## K4BrCl3F8 in P21/c, monoclinic
ML-r²SCAN+rVV10 results
energy separation between the two highest valence bands: 0.002 eV

## Ba2GeSe2S2 in Ama2, orthorhombic
ML-r²SCAN+rVV10 results
energy separation between the two highest valence bands: 0.028 eV

## S14H11Cl2As in P21
ML-r²SCAN+rVV10 results
energy separation between the two highest valence bands: 0.001 eV

## Li2MgHfSe4 in P-1
ML-r2SCAN results
energy separation between the two highest valence bands: 0.019 eV